According to ML-r2SCAN with hybrid band edges, a-Tb0.7Zr0.3O1.65 deposited on SiGe3 (remark: a learned potential made the glass; this method failed a lab check; 4f levels left out) has an electron injection barrier of 2.25 eV.